Rough figures, taken from calculations and perturbed at random.

According to approximate HSE06 (VASP, unrelaxed), the change in electron Schottky barrier height for sample 13 of the a-Ti<sub>0.50</sub>(Si,Ge)0.50/Si<sub>0.5</sub>Ge<sub>0.5</sub> contact stack with C in place of Ge in the film (site 3, coordination shell of 5 Ti, 1 Ge and 1 Si) equals about 0.03 eV.
The approximate r²SCAN+rVV10 with HSE06 band edges prediction for the valence band discontinuity ΔE<sub>v</sub> (positive if higher in SiO<sub>2</sub>) of a film of trigonal SiO<sub>2</sub>(10-10) on MgB<sub>9</sub>N(0001) is about -4.1 eV.
Based on approximate r2SCAN meta-GGA, the upper-bound estimate of the three-dimensional migration energy barrier for vacancy-mediated copper diffusion on the beryllium sublattice in BeO (P6<sub>3</sub>mc, wurtzite, doubly negative, unpaired electrons: 1) is estimated at about 2.17 eV.
We report the approximate r2SCAN meta-GGA segregation energy E<sub>seg</sub> from the In<sub>0.5</sub>Ga<sub>0.5</sub>P interior for Sn substituting for Ga or In at the In<sub>0.5</sub>Ga<sub>0.5</sub>P/GaAs(001) interface (1.56×10¹⁴ cm⁻²) as -0.13 eV.
The approximate HSE06 hybrid DFT value of the E<sub>b</sub> (Fermi energy at the conduction band edge, positive means attraction) for a calcium dopant on a gallium site neighboring hydrogen at an interstitial site in GaN is about 0.97 eV.
Result for Fe substituting for Al or Ga at the Al<sub>0.25</sub>Ga<sub>0.75</sub>N/GaN(0001) interface (2.85×10¹⁴ cm⁻²), approximate HSE06 hybrid DFT level, partition energy E<sub>part</sub> (in Al<sub>0.25</sub>Ga<sub>0.75</sub>N − in GaN): about 0.01 eV.
For the n-type SBH for Nb(110) on HfO2(−111) (baddeleyite structure), the approximate r²SCAN+rVV10 with HSE06 band edges value is about 2.1 eV.
Entry for chromium interstitial migration in ZnS (F-43m, zinc-blende, singly positive, unpaired electrons: 5): approximate HSE06 hybrid DFT three-dimensional migration energy = about 0.56 eV.
For a system consisting of Mg in place of Ge or Si at the interface of Si0.75Ge0.25 on Si(110) (1.19×10¹⁴ per cm²) (remark: another sort of site lies lower; the alloy is an ordered stand-in), the approximate HSE06 hybrid DFT segregation energy E<sub>seg</sub> from the Si<sub>0.75</sub>Ge<sub>0.25</sub> interior is 0.05 eV.
We report the approximate HSE06 hybrid DFT (2+/1+) CTL below the CBM for a silicon dopant on a hafnium site neighboring a silicon dopant on a hafnium site in HfO<sub>2</sub> (Pca2<sub>1</sub>) (remark: the host may rearrange around Si_Hf–Si_Hf(+2)) as about 5.7 eV.
Applied to an oxygen divacancy in tetragonal rutile SnO<sub>2</sub> (remark: v_O–v_O(+4) may not be converged), approximate HSE06 hybrid DFT gives the (4+/2+) CTL below the CBM as 1.62 eV.
The approximate r²SCAN (VASP, unrelaxed, k points: 4) prediction for the E<sub>seg</sub> (bulk → site) of the C-for-Si substitution in layer 3 of a-Ti<sub>0.62</sub>(Si,Ge)0.38/Si<sub>0.5</sub>Ge<sub>0.5</sub> interface sample 1 (site 2, NN: 2 Ge + 2 Si) is about -0.29 eV.
In approximate r2SCAN meta-GGA, the shift in the band lineup of Ge with respect to Si associated with Sn replacing Ge or Si at the interface between Ge and the Si(110) substrate (1.59×10¹⁴ cm⁻²) is 0.00 eV.
If you need the (1+/0) CTL above the VBM for substitutional sulfur neighboring substitutional selenium in Si, approximate HSE06 hybrid DFT gives about 0.8 eV.
Turning to a Σ5 (100) twist grain boundary in Cu with a vacancy at the loose site, the approximate r²SCAN (Ansatz, on a learned potential's structure, mesh ang: 32) grain boundary segregation energy per defect amounts to about -0.73 eV.
For the valence band discontinuity ΔE<sub>v</sub> (positive if higher in AlAs<sub>0.1875</sub>P<sub>0.8125</sub>) of the interface of AlP<sub>0.8125</sub>As<sub>0.1875</sub> with GaP, (001) orientation, at the in-plane lattice constant of GaP, approximate HSE06+SOC yields -0.29 eV.
